amorphous Al0.7Si0.24Ti0.06Ox was studied in an ML model of a learned potential, where its density ρ equals 2.76 g/cm3.

the AgAuLa(1 0 0) surface (No. 71) was studied in ML-r2SCAN meta-GGA, where its electron work function equals 3.40 eV.

Within ML-r²SCAN and r²SCAN+rVV10, Al5CuTe8 (No. 5) is found to have a static dielectric constant ε_0 of 9.8.

amorphous Si0.56La0.35Ta0.09Ox was studied in ML-r²SCAN+rVV10 (remark: a learned potential made the glass), where its energy of formation from the elements equals -3.29 eV per atom.

Al on Ti's site in Ba7SrTi8O24 (I4mm) was studied in an ML model of the study of a defect (r²SCAN, against HSE06's band edges, with one trapped carrier's self-interaction removed) (remark: further charges may be stable), where its ΔE_f of the defect at midgap under optimal growth conditions for its formation equals 0.13 eV.

Within ML-r²SCAN+rVV10 with HSE06 band edges, substitutional calcium on the mercury site in ordered Zn0.25Cd0.25Hg0.5S (No. 31) (remark: further charges may be stable) is found to have an E(+/0) - E_VBM of 0.01 eV.

HfSn2Sr (No. 166) was studied in ML-r2SCAN meta-GGA, where its Drude plasma frequency equals 3.09 eV.

Within ML-r2SCAN meta-GGA, CrNiPdSn (No. 216) is found to have a Drude plasma frequency of 5.54 eV.

Cs3S4Ta (No. 62) was studied in ML-HSE06 hybrid DFT, where its estimated bandgap equals 3.95 eV.

A dilute As solute in carbon (C) (No. 194) was studied in ML-r²SCAN+rVV10, where its heat of solution ΔH_sol from the pure element equals 6.08 eV.

Within ML-r2SCAN meta-GGA, GeO8Pd3 (No. 166) (temperature: 300) is found to have an isotropic average of the lattice thermal conductivity tensor at room temperature without isotopic disorder (phonon Boltzmann equation, r2SCAN meta-GGA) of 62 W/(m K).

Within ML-r2SCAN meta-GGA, the (221) surface of TaGaAl2 (P4/mmm) is found to have a γ_surf of 1.13 J m⁻².